Estimates for ideal, clean interfaces

surrogate r2SCAN+rVV10 run on WC-type zirconium monotelluride (10-11)/β′-TaRu(101) stack finished: work of separation per unit area = 2.96 J/m²
surrogate r2SCAN+rVV10 run on rhodium(111) coating on barium oxide (110) (rock salt type) (remark: this method failed a lab check: a work of adhesion's change between two substrates) finished: interface separation energy = 1.52 J/m²
surrogate r2SCAN+rVV10 run on orthorhombic chrome carbide (001)/brownmillerite-type dicalcium aluminate (010) stack (remark: this method failed a lab check: work of separation) finished: work of separation per unit area = 2.14 J/m²
surrogate r2SCAN+rVV10 run on platinum(001) coating on yttrium tantalate (−111) (M′-fergusonite type) (remark: this method failed a lab check: a work of adhesion's change between two substrates) finished: interface separation energy = 1.07 J/m²
surrogate r2SCAN+rVV10 run on fcc aluminum(100)/cubic lithium chloride (100) stack (remark: this method failed a lab check: work of separation) finished: work of separation per unit area = 0.25 J/m²
surrogate r2SCAN+rVV10 run on hexagonal PtSn(10-11)/cubic cobalt disilicide (110) stack finished: work of separation per unit area = 2.78 J/m²
surrogate r2SCAN+rVV10 run on tetragonal pentavanadium trisilicide (101)/α-V3S(101) stack finished: work of separation per unit area = 4.73 J/m²
surrogate r2SCAN+rVV10 run on tetragonal iron platinum (001)/kesterite CZTS(100) stack (remark: this method failed a lab check: work of separation) finished: work of separation per unit area = 2.7 J/m²
surrogate r2SCAN+rVV10 run on orthorhombic calcium titanate (010)/scheelite calcium tungstate (001) stack finished: work of separation per unit area = 1.45 J/m²
surrogate r2SCAN+rVV10 run on I-42d CuGaSe2(110) on R-3m RbTmS2(0001) finished: work of separation per unit area = 0.23 J/m²
surrogate r2SCAN+rVV10 run on rhombohedral arsenic(0001)/B2 TiRe(111) stack finished: work of separation per unit area = 3.52 J/m²
surrogate r2SCAN+rVV10 run on cubic vanadium dihydride (111)/cubic trimolybdenum silicide (100) stack finished: work of separation per unit area = 2.98 J/m²
surrogate r2SCAN+rVV10 run on Co(0001) on Li2SiO3(100) (lithium metasilicate structure) (remark: this method failed a lab check: a work of adhesion's change between two substrates) finished: interface separation energy = 0.55 J/m²
surrogate r2SCAN+rVV10 run on CuZn(110) coating on lanthanum phosphate (010) (monazite type) (remark: this method failed a lab check: a work of adhesion's change between two substrates) finished: interface separation energy = 0.51 J/m²
surrogate r2SCAN+rVV10 run on Cmc21 Sr2Nb2O7(010) on Fd-3m ZnAl2O4(110) finished: work of separation per unit area = 1.2 J/m²
surrogate r2SCAN+rVV10 run on Pnma ZrPtGe(100) on Pm-3m TbMg(111) finished: work of separation per unit area = 2.8 J/m²
surrogate r2SCAN+rVV10 run on hexagonal zinc(10-10)/cubic germanium(111) stack (remark: this method failed a lab check: work of separation) finished: work of separation per unit area = 1.48 J/m²
surrogate r2SCAN+rVV10 run on hexagonal CaAgAs(10-10)/hexagonal SrCuAs(0001) stack finished: work of separation per unit area = 1.7 J/m²
surrogate r2SCAN+rVV10 run on Fm-3m Cu(110) on Pnnm InS(100) (remark: this method failed a lab check: work of separation) finished: work of separation per unit area = 1.41 J/m²
surrogate r2SCAN+rVV10 run on orthorhombic calcium zirconate (001)/trirutile magnesium bismuthate (110) stack finished: work of separation per unit area = 1.64 J/m²
surrogate r2SCAN+rVV10 run on cubic silver phosphate (110)/orthorhombic lanthanum indate (001) stack finished: work of separation per unit area = 1.26 J/m²
surrogate r2SCAN+rVV10 run on Cmcm CaSO4(100) on Fm-3m Rb2PtCl6(111) finished: work of separation per unit area = 0.28 J/m²
surrogate r2SCAN+rVV10 run on bcc tantalum(110)/tetragonal zinc silicon arsenide (110) stack (remark: this method failed a lab check: work of separation) finished: work of separation per unit area = 2.85 J/m²
surrogate r2SCAN+rVV10 run on rhodium(001) coating on magnesium aluminate (001) (spinel type) (remark: this method failed a lab check: a work of adhesion's change between two substrates) finished: interface separation energy = 1.21 J/m²